Estimates, from a fitted model

Columns: ML-estimated hardness [GPa]; ML-estimated Young's modulus [GPa]; ML-estimated formation enthalpy [eV/atom]; ML-estimated thermal conductivity [W m⁻¹ K⁻¹]
Al₂C is 10.0 237 -0.19 25.7
EuLaCuO3 [Pnma] is 5.3 115 -2.86 2.25
Cu₀.₀₃As₁.₉₄Ca₀.₄₄₁Te₂.₄₉₉ is 0.97 52 -0.35 0.87
Fe2SnTa is 7.4 221 -0.13 13.5
AlSiMo is 8.9 301 -0.44 13.5
NiNb₂₀Sc₂ is 3.21 99 -0.04 17.3
Zr₁.₉₈Nb₀.₀₂Si₀.₉₁C is 6.0 259 -0.94 25.6
Ta₀.₉₅Cr₀.₀₅C₀.₉₄ is 22.8 494 -0.70 35.7